Compound	Functional	Remark	Ideal work of separation with unrelaxed surfaces [J/m^2]
Sc3Mo electrode on amorphous HfO2, with 2 O/nm² at the interface	ML-r2SCAN	a learned potential made the glass	4.0
Y3Cd electrode on amorphous HfO2	ML-r2SCAN	a learned potential made the glass	3.6
PtSc electrode on amorphous ZrO2	ML-r2SCAN	a learned potential made the glass	3.4
PbSi3 on amorphous HfSiO4	ML-r2SCAN	a learned potential made the glass	0.6
OsMo on amorphous HfO2	ML-r2SCAN	a learned potential made the glass	2.8
Y3Mo electrode on amorphous Al2O3	ML-r2SCAN	a learned potential made the glass	3.6
crystalline NbHfN2 electrode on amorphous Al2O3, with 2 O/nm² at the interface	ML-r2SCAN	a learned potential made the glass	3.6
crystalline Ca3MoN4 electrode on amorphous ZrO2	ML-r2SCAN	a learned potential made the glass	2.7
PtW on amorphous Al2O3 with 2 O/nm² between them	ML-r2SCAN	a learned potential made the glass	2.1
MgZr on amorphous Al2O3	ML-r2SCAN	a learned potential made the glass	1.8
Os3Ti electrode on amorphous HfSiO4	ML-r2SCAN	a learned potential made the glass	1.9
Au3Al on amorphous ZrO2	ML-r2SCAN	a learned potential made the glass	1.5
crystalline IrNb electrode on amorphous Al2O3, with 2 O/nm² at the interface	ML-r2SCAN	a learned potential made the glass	3.2
BaMo electrode on amorphous ZrO2	ML-r2SCAN	a learned potential made the glass	2.7
TcSi3 on amorphous Al2O3	ML-r2SCAN	a learned potential made the glass	1.3
Zn3Be on amorphous ZrO2	ML-r2SCAN	a learned potential made the glass	1.6
largely disordered NiTa on amorphous ZrO2	ML-r2SCAN	a learned potential made the glass	3.8
largely disordered Lu3Pb electrode on amorphous SiO2	ML-r2SCAN	a learned potential made the glass	3.1
crystalline NbZrC2 electrode on amorphous SiO2	ML-r2SCAN	a learned potential made the glass	1.0
crystalline NiZrN2 electrode on amorphous HfO2	ML-r2SCAN	a learned potential made the glass	2.2
Ba3Y electrode on amorphous HfO2	ML-r2SCAN	a learned potential made the glass	2.7
crystalline Zr3Hf electrode on amorphous HfSiO4	ML-r2SCAN	a learned potential made the glass	3.2
CdRh electrode on amorphous HfO2, with 2 O/nm² at the interface	ML-r2SCAN	a learned potential made the glass	2.0
Mg3Si electrode on amorphous HfSiO4	ML-r2SCAN	a learned potential made the glass	1.6
PtCa electrode on amorphous SiO2	ML-r2SCAN	a learned potential made the glass	1.7
Bi3Lu electrode on amorphous Al2O3	ML-r2SCAN	a learned potential made the glass	1.0
Pd3Mo electrode on amorphous ZrO2	ML-r2SCAN	a learned potential made the glass	1.4
crystalline Mo3TiN4 electrode on amorphous HfSiO4	ML-r2SCAN	a learned potential made the glass	1.2
PdTl electrode on amorphous HfO2	ML-r2SCAN	a learned potential made the glass	0.3
crystalline Ni3W electrode on amorphous Al2O3, with 2 O/nm² at the interface	ML-r2SCAN	a learned potential made the glass	2.2
Y3Ni on amorphous ZrO2	ML-r2SCAN	a learned potential made the glass	4.4
crystalline Nb3YC4 on amorphous HfSiO4	ML-r2SCAN	a learned potential made the glass	1.6